Estimates from a network trained on simulations (not first-principles results)

Within ML-r2SCAN and r2SCAN+rVV10, TaSb₇Se₁₃ (#82) is found to have an electronic dielectric constant of 13.

K₂ReCl₅F (#107) was studied in ML-HSE06, where its electronic dielectric constant equals 2.9.

Na3GeSe3 (P21/c) was studied in ML-r²SCAN, where its electronic dielectric constant equals 4.7.

Within ML-r²SCAN, Na₄ZrMo₄O₁₆ (#88) is found to have an electronic dielectric constant of 3.4.

CsMoSbO₆ (#74) was studied in ML-r²SCAN, where its ε∞ (r2SCAN) equals 4.7.

Within ML-HSE06, GdMnGe₂O₇ (#67) is found to have an electronic dielectric constant of 3.9.

Ba₃TiSnO₇ (#161) was studied in ML-PBE0, where its electronic dielectric constant equals 4.1.

BeZn₂CN₁₄ (#122) was studied in ML-r²SCAN, where its ε∞ (r2SCAN) equals 2.9.

FeZrF7 (P-1) was studied in ML-HSE06, where its electronic dielectric constant equals 2.4.

Within ML-r²SCAN, AgPrOTe (#167) is found to have an ε∞ (r2SCAN) of 7.7.

Within ML-HSE06, Ca3SbP (Pnma) is found to have an electronic dielectric constant of 7.5.

Within ML-r2SCAN and r2SCAN+rVV10, BiSI (#62) is found to have an electronic dielectric constant of 9.

Within ML-HSE06, Sr₃MoO₆ (#14) is found to have an electronic dielectric constant of 4.0.

Cs₂NaInCl₆ (#34) was studied in ML-r2SCAN and r2SCAN+rVV10, where its electronic dielectric constant equals 2.8.

Within ML-r²SCAN, AgAuTeS₃ (#14) is found to have an electronic dielectric constant of 9.

Within ML-r²SCAN, Nd₂Nb₂CuTe₃O₁₈ (#60) is found to have an electronic dielectric constant of 4.2.